Estimates, from a fitted model

Columns: ML-estimated Debye temperature [kelvin]; ML-estimated bulk modulus K [GPa]
ZnIn5SnAs6P = 252 60
GdGaH = 322 77
Tc2W = 362 316
TaSe0.66Te1.34 = 163 46.2
In7Mo3 = 273 101
Ca3Hf4B12Cu6 = 498 150
RhSbS4 = 265 44.1
HfAsSe = 311 111
In0.94Ge0.06 = 125 41.8
CaGe2Ir2 = 291 129
TePdO = 226 82
C4N = 639 56
Lu(GeNi)2 = 298 131
Cu0.18Ni0.82 = 442 176
SiBW = 590 266
CoSiPt = 341 232
CeSnSe3 = 204 48.8
Au2PS4 = 139 16.1
TbInAs2 = 248 74
Pm-3n Ca3Ge = 297 33.1
CeMnGa3 = 303 88
RbAg5Te3 = 136 34.6
LaRuAl3 = 347 98
Zr0.14Ti0.86Al3 = 638 101
Pm-3n Zr0.8Sn3.2 = 257 78
VSe1.38Te0.62 = 190 42.7
Pd0.8Ru0.2 = 324 204
Ni0.72Fe0.28Ge = 372 146
YTa2SiO = 341 181
LuVB4 = 781 222
CuAgCl3 = 164 26.0
BeSbS3 = 252 27.5